ML-r2SCAN gives Sr4Ce3SnO12 [P-1, triclinic] a normal-incidence reflectance below the band gap of 0.13.

ML-r2SCAN predicts that Li3MoO3F3 [R3] has a normal-incidence reflectance below the band gap of 0.064.

ML-HSE06 predicts that FrBaCuCl4F2 [P21, monoclinic] has a normal-incidence reflectance below the band gap of 0.09.

ML-HSE06 predicts that C5H3BrOS [P21/c, monoclinic] has a normal-incidence reflectance below the band gap of 0.08.

ML-r2SCAN predicts that Ag6Si2Te7 [P21/c, monoclinic] has a normal-incidence reflectance below the band gap of 0.28.

ML-HSE06 gives Co4Pa2O9 [Immm] a normal-incidence reflectance below the band gap of 0.13.

ML-r2SCAN and r2SCAN+rVV10 gives CsSnS3 [P-1, triclinic] a normal-incidence reflectance below the band gap of 0.13.

ML-HSE06 gives Tl2TeI2Br4 [I4/m, tetragonal] a normal-incidence reflectance below the band gap of 0.17.

ML-HSE06 gives C2H3N3OS [P-1, triclinic] a normal-incidence reflectance below the band gap of 0.07.

ML-r2SCAN gives K3Sr3Si2P3O16 [Pnma, orthorhombic] a normal-incidence reflectance below the band gap of 0.053.

ML-r2SCAN predicts that SrC2 [I4/mmm] has a normal-incidence reflectance below the band gap of 0.09.

ML-HSE06 gives Ba2I2Se5 [P-1, triclinic] a normal-incidence reflectance below the band gap of 0.20.

ML-HSE06 predicts that Sc4N2S3 [C2/m, monoclinic] has a normal-incidence reflectance below the band gap of 0.18.

ML-HSE06 gives Mg2MnF6 [P42/mnm, tetragonal] a normal-incidence reflectance below the band gap of 0.030.

ML-HSE06 predicts that Po3Te2O10 [I41/amd, tetragonal] has a normal-incidence reflectance below the band gap of 0.15.

ML-r2SCAN and r2SCAN+rVV10 gives RbErZnTe3 [P4mm, tetragonal] a normal-incidence reflectance below the band gap of 0.18.